These notes report only estimates from a machine-learned model of what the named methods would give, not calculations or measurements. Some random noise has been added.

The ML-DFT-HSE06 functional places the pair binding energy (neutral pair from neutral constituents, energy released on pairing) for a H–Hf defect pair (H_i–Hf_i) in tetragonal SrTiO3 at about 0.21 eV.
For reference, the ML-DFT-r2SCAN segregation energy (energy change on moving the dopant from inside the semiconductor to its most stable interface site) for the Na interstitial located at the silicon(111)/Pd₅B₂ boundary (remark: an idealized interface) is about -2.65 eV.
The value we adopt for the ML-DFT-r2SCAN dopant segregation energy of interstitial C at the buried interface of FeCo₂Si (Heusler type)-covered silicon(110) (remark: an idealized interface) is -1.8 eV.
The ML-DFT-r2SCAN functional places the interface segregation energy (referenced to the dopant inside the semiconductor, negative if the best interface site attracts it) for Be on a host lattice site at the interface of silicon(001) with an overlayer of ScZn (relaxed from COD 1527719) (remark: an idealized interface) at -2.3 eV.
[ML-DFT-r2SCAN] The bulk-to-interface segregation energy for substitutional C on the Si site at the buried interface of lanthanum monogermanide-covered silicon(111) (remark: an idealized interface) is -0.8 eV.
With ML-DFT-HSE06, the pair binding energy (neutral pair from neutral constituents, > 0 is attractive) for a defect pair of a sulfur interstitial and a silver substitutional on silicon (S_i–Ag_Si) in zinc-blende Si0.5Ge0.5 (ordered mixed crystal) is 1.21 eV.
For reference, the ML-DFT-HSE06 pairing energy (energy cost of separating the pair) for neutral defects for the Y-Cu pair (Y_Si–Cu_i) in zinc blende SiGe (an ordered alloy) is about 2.5 eV.
Density functional theory with ML-r²SCAN+rVV10 puts the relaxed adhesion energy (work per area to split the interface, minimized over which surface keeps the impurity) for the copper(111)/nickel germanide (111) (MnP type) interface with 7.4e14 atoms/cm² of Zr (remark: this method has passed no lab check, and failed one on pairs that react) at about 2.84 J m⁻².
ML-DFT-r2SCAN | palladium silicide (101̄1) (Fe2P type) coated with tantalum(110), with a sheet density of 3.5e14 N atoms per cm² at the boundary (remark: not checked against measurements) | work of separation (relaxed separated slabs minus the joined interface, per unit area, with the impurity on its preferred side) | 2.7 J m⁻²
Modelling lanthanum(111) on B-terminated zirconium diboride (0001) (aluminium diboride type) with 6.4e14 atoms/cm² of P trapped beneath the film (remark: this method has passed no lab check, and failed one on pairs that react) with ML-r²SCAN+rVV10, one finds that the relaxed work of separation is 2.79 J m⁻².
The entry for the complex formed by sulfur at an interstitial site and carbon on the silicon site in zinc-blende Si₀.₅Ge₀.₅ (chemically ordered alloy) records the ML-DFT-HSE06 Eb (neutral defects, positive = bound) as about 0.4 eV.
The value we adopt for the ML-DFT-HSE06 E_b (neutral pair from neutral constituents, positive = bound) of the (Ge_Si + S_i) complex in HfSiO4 (#141) is 0.44 eV.
For the CuAu(101)-on-lithium phosphate (110) (lithiophosphate type) interface carrying 6.5 atoms of Cl per square nanometre (remark: not checked against measurements), ML-DFT-r2SCAN gives the separation energy per unit area (after relaxation, impurity kept on the side that minimizes the energy) as about 0.1 J m⁻².
Checked the ML-DFT-r2SCAN segregation energy per atom (most stable interface position minus a position inside the semiconductor) for the Mg-on-Ge substitution where tantalum disilicide meets germanium(110) (remark: an idealized interface) and got about -1.3 eV.
With exchange and correlation described by ML-DFT-HSE06, the Eb (neutral pair from neutral constituents, positive = bound) for the Pt_i-V_Mo associate in 2H-MoS2 (P6_3/mmc) is about 4.0 eV.
